Machine-learning estimates, not calculations

With surrogate r2SCAN+rVV10, we obtain for a film of cubic LaRh2(110) on tetragonal TiAl3(112) a W_sep of 3.52 J m-2. With surrogate r2SCAN+rVV10, we obtain for NiAl(110) on top of Sc-ended aluminium diboride-structured ScB2(0001) (remark: this method has passed no lab check, and failed one on pairs that react) a W_sep of 3.26 J m-2. With surrogate r2SCAN+rVV10, we obtain for a film of tetragonal Hf2Si(211) on trigonal HfTe2(0001) a W_sep of 1.04 J m-2. Calculations on a film of cubic LaMg3(111) on cubic ScPdSb(100) with surrogate r2SCAN+rVV10 (remark: this method failed a lab check: work of separation) yield a W_sep of 1.89 J m-2. With surrogate r2SCAN+rVV10, we obtain for a film of cubic YSe(100) on cubic KF(100) (remark: this method failed a lab check: work of separation) a W_sep of 0.42 J m-2. With surrogate r2SCAN+rVV10, we obtain for Sn(100) on top of Sn-ended orthorhombic perovskite-structured SrSnO3(010) (remark: this method failed a lab check: a work of adhesion's change between two substrates) a W_sep of 1.09 J m-2. Calculations on a film of cubic HfMo2(100) on orthorhombic LaFeO3(100) with surrogate r2SCAN+rVV10 (remark: this method failed a lab check: work of separation) yield a W_sep of 2.63 J m-2. Calculations on a film of cubic SiC2N4(110) on cubic TlBr(110) with surrogate r2SCAN+rVV10 yield a W_sep of 0.2 J m-2. With surrogate r2SCAN+rVV10, we obtain for Pmc21 InGaN2(010) [wurtzite (10-10)] on Pnma BaI2(101) a W_sep of 0.78 J m-2. Calculations on F-43m GaAs(110) on P21/m TiS3(001) with surrogate r2SCAN+rVV10 yield a W_sep of 0.23 J m-2. Calculations on a film of cubic Na3OCl(100) on cubic ZrCoBi(100) with surrogate r2SCAN+rVV10 yield a W_sep of 1.54 J m-2. With surrogate r2SCAN+rVV10, we obtain for a film of hexagonal YCu5(0001) on tetragonal Sn(110) a W_sep of 2.33 J m-2. Calculations on a film of trigonal Se(10-10) on tetragonal AgAlTe2(101) with surrogate r2SCAN+rVV10 yield a W_sep of 0.21 J m-2. With surrogate r2SCAN+rVV10, we obtain for a film of hexagonal Mg(0001) on rhombohedral RbTbSe2(10-14) (remark: this method failed a lab check: work of separation) a W_sep of 0.44 J m-2. With surrogate r2SCAN+rVV10, we obtain for a film of cubic CaF2(110) on tetragonal NdSF(001) a W_sep of 0.57 J m-2. Calculations on a film of cubic LiZn(110) on tetragonal Ti5Te4(100) with surrogate r2SCAN+rVV10 yield a W_sep of 0.81 J m-2. Calculations on Pm-3m YPt3(111) on P6422 TaSi2(0001) with surrogate r2SCAN+rVV10 yield a W_sep of 3.92 J m-2. Calculations on a film of trigonal TiSe2(0001) on cubic GeTe(111) with surrogate r2SCAN+rVV10 (remark: this method failed a lab check: work of separation) yield a W_sep of 0.37 J m-2. Calculations on a film of cubic RhSi(100) on orthorhombic SrSi6N8(100) with surrogate r2SCAN+rVV10 (remark: this method failed a lab check: work of separation) yield a W_sep of 2.62 J m-2. With surrogate r2SCAN+rVV10, we obtain for a film of tetragonal HfH2(101) on orthorhombic HfSi(001) a W_sep of 2.29 J m-2. Calculations on a film of tetragonal Pt2Si(112) on cubic ErAs(100) with surrogate r2SCAN+rVV10 yield a W_sep of 1.97 J m-2. With surrogate r2SCAN+rVV10, we obtain for a film of W(111) [Pm-3n] on cubic Nb3Pt(111) a W_sep of 6.39 J m-2. Calculations on Fm-3m YSb(100) on R-3m KLaS2(10-14) with surrogate r2SCAN+rVV10 (remark: this method failed a lab check: work of separation) yield a W_sep of 1.02 J m-2. With surrogate r2SCAN+rVV10, we obtain for Ga(010) on VSi-ended V3Si(001) (A15 structure) (remark: this method has passed no lab check, and failed one on pairs that react) a W_sep of 2.98 J m-2. With surrogate r2SCAN+rVV10, we obtain for a film of tetragonal MoSi2(110) on orthorhombic Pd3Te2(110) a W_sep of 2.59 J m-2. Calculations on Fddd TiSi2(111) on Fm-3m VN(100) with surrogate r2SCAN+rVV10 yield a W_sep of 1.26 J m-2. With surrogate r2SCAN+rVV10, we obtain for a film of cubic CoSi2(111) on hexagonal NdGa2(0001) a W_sep of 2.84 J m-2. Calculations on a film of cubic LaMg3(110) on orthorhombic HfSi2(021) with surrogate r2SCAN+rVV10 yield a W_sep of 2.48 J m-2. With surrogate r2SCAN+rVV10, we obtain for a film of cubic BeTe(110) on tetragonal SnO2(100) a W_sep of 1 J m-2. Calculations on a film of hexagonal CuS(0001) on cubic Li2Se(111) with surrogate r2SCAN+rVV10 (remark: this method failed a lab check: work of separation) yield a W_sep of 0.67 J m-2. With surrogate r2SCAN+rVV10, we obtain for a film of hexagonal Hf5Ge3(0001) on hexagonal Sc5Si3(0001) a W_sep of 3.47 J m-2. Calculations on a film of orthorhombic Si2N2O(110) on orthorhombic Sr2Ge(100) with surrogate r2SCAN+rVV10 yield a W_sep of 2.5 J m-2.